Within ML-DFT (r2SCAN), monoclinic Ca2HfSnN4 (space group P2/m) is found to have a predicted minimum vertical gap between the valence and conduction bands of 1.66 eV.
Within ML-r2SCAN+U, hexagonal MnPdO3 (space group P63cm) is found to have a predicted minimum vertical gap between the valence and conduction bands of 0.64 eV.
SrZn2O3 (space group Immm) was studied in ML-DFT (r2SCAN), where its predicted minimum vertical gap between the valence and conduction bands equals 2.44 eV.
Within ML-r2SCAN+U, NiMnTeO6 (space group P42nm) is found to have a predicted minimum vertical gap between the valence and conduction bands of 0.87 eV.